Approximate values from a learned model for real and hypothetical materials (not first-principles results):

Q: What does ML-r²SCAN+rVV10 with HSE06 band edges give for Al on S's site in Ag3TaSe2S2 [Cmm2] (in the growth that favours it most) (remark: further charges may be stable)?
A: The defect formation energy at mid-gap is 4.70 eV.

Q: What does ML-r²SCAN+rVV10 with HSE06 band edges give for Pnma Sb2Se3(100) on I-42d CuAlSe2(101)?
A: The valence band discontinuity ΔE_v (positive if higher in Sb2Se3) is -0.35 eV.

Q: What does ML-DD-RSH-CAM give for O-site N (N(O)) in pectolite (NaCa2Si3O8(OH)) (remark: further charges may be stable)?
A: The charge-state transition level (+1/0) referenced to the VBM is 1.91 eV.

Task: estimate the ML-r²SCAN result for the (010) surface of orthorhombic Ca3Zn6Mo14W [No. 29].
Answer: E_vac − E_F 2.89 eV

Q: What does ML-r²SCAN give for an IrW/amorphous ZrO2 gate stack, with 4.5 O/nm² at the interface (remark: a learned potential made the glass)?
A: The unrelaxed W_ad is 3.29 J/m².

Q: What does ML-r²SCAN with HSE06 band edges give for Zr-site Zn (Zn(Zr)) in tetragonal Zr3SiO8 [No. 121] (remark: further charges may be stable)?
A: The charge-state transition level (0/−1) referenced to the VBM is 0.96 eV.

Task: estimate the ML-r²SCAN result for tetragonal YbAu4O5 [No. 84].
Answer: enthalpy of formation -0.89 eV atom⁻¹

Q: What does ML-r²SCAN+rVV10 give for the (01-18) surface of rhombohedral GdCd7Mg8GeTe7Se8 [No. 160]?
A: The surface energy is 0.51 J/m².

Q: What does an ML model of a dielectric-dependent hybrid + spin-orbit coupling give for BiScO3/SrZr0.5Sn0.5O3 on BaSn0.25Ti0.75O3(001) (remark: this method failed a lab check)?
A: The valence band discontinuity ΔE_v (positive if higher in BiScO3) is 1.41 eV.

Q: What does ML-r²SCAN give for monoclinic LiGeSi2As3 [No. 12] (temperature: 300)?
A: The average lattice thermal conductivity κ_L at 300 K without isotope scattering (Boltzmann transport equation, r2SCAN) is 4.0 W/(m K).

Task: estimate the ML-r²SCAN with hybrid band edges result for amorphous Nb2Se5 on InSb (remark: a learned potential made the glass; this method failed a lab check).
Answer: electron barrier height 1.82 eV

Task: estimate the ML-r²SCAN result for tetragonal Zr5RhZn4 [No. 123].
Answer: ω_p 2.52 eV